Learned estimates of DFT results for materials that may not exist (not first-principles results)

[ML-DFT-r2SCAN] Ti2Pt2C3 in C2/m: R at λ = 650 nm = 52.3 %
[ML-DFT-r2SCAN] Na3Li2GaW4O16 in I-42d: Debye temperature ΘD based on the mean phonon frequency ⟨ω⟩ = 714 K
[ML-r2SCAN+rVV10] aluminum gallium selenide AlGaSe3 in P21/c, No. 14: density of states effective mass for electrons = 0.55 m_e
[ML-DFT-HSE06] Li3Sr3NAs2 in R-3m, No. 166: estimated direct band gap with SOC = 1.72 eV
[ML-DFT-r2SCAN] Mn4B in Pm-3m: E_coh = 3.85 eV/atom
[ML-r2SCAN+U] Nd2MnCr4RuO15 in P4/mmm, No. 123: modulus of hydrostatic compression = 208 GPa
[ML-DFT-r2SCAN] Y2NiNNb in Imm2, No. 44: interband contribution to ε2 at 3 eV = 11.9
[ML-DFT-r2SCAN] intermetallic ScAgAl2 in Cmcm, No. 63: quasi-static Q_LSPR (−ε1/ε2) at 633 nm = 0.09